Neither calculated nor measured, every value below is a machine-learned model's estimate of what the named method would find. Some random noise has been added.

When the Cu(001)/V2O5(001) (shcherbinaite structure) interface after the addition of 1.3e15 atoms/cm² of S (remark: this method failed a lab check: a work of adhesion's change between two substrates) is treated with ML-r2SCAN+rVV10, the work of separation (relaxed, with the impurity staying on whichever surface gives the lower energy) is about 0.42 J/m².
With the ML-r2SCAN functional, the minimum segregation energy (interface minus semiconductor interior, at the most favourable site) for interstitial W at the buried interface of amorphous Al0.8Y0.2O1.5-covered Ge(001) (remark: an idealized interface; a learned potential made the glass) works out to about -2.1 eV.
In this work, the work of adhesion (energy per area to part the interface into relaxed surfaces, leaving the impurity where the energy is lower) for a film of Sn(100) on MoSi-ended Mo3Si(001) (A15 structure) with S at an areal density of 8.4 nm^-2 at the interface (remark: not checked against measurements) at the ML-r2SCAN level is about 0.2 J/m².
Within the ML-HSE06 approximation, the pair binding energy (neutral charge states, negative if unbound) for the Be-on-Ge substitution with one Sr atom in place of a host Ge atom as its nearest neighbour in SiGe (F-43m) takes the value 0.84 eV.
The neutral binding energy (referenced to the two isolated neutral defects, positive if pairing is favoured) obtained with ML-HSE06 for a single Cu interstitial as a nearest neighbour of the F_Si substitutional defect in SiGe, ordered as zinc blende (the real alloy is random) is 2.3 eV.
Entry for the Na_i defect with the S-on-F substitution as its nearest neighbour in fluorite CaF2: ML-HSE06 association energy (energy released on pairing, with all species neutral) = 4.8 eV.
For the neutral complex binding energy for Sn substituting for Si and substitutional Na on the Ge site side by side in SiGe (F-43m), the ML-HSE06 value is 1.1 eV.
With exchange and correlation described by ML-HSE06, the binding energy (neutral pair relative to its separate neutral parts, positive if bound) for a defect pair in 4H-SiC with a single Sr atom replacing Si next to a single C vacancy is 5.2 eV.
With the ML-HSE06 functional, the neutral-pair binding energy (positive when the pair is more stable than its separate neutral parts) for an extra S atom between lattice sites and Cd at a site normally held by Ge on neighbouring sites in SiGe (F-43m) works out to about 1.2 eV.
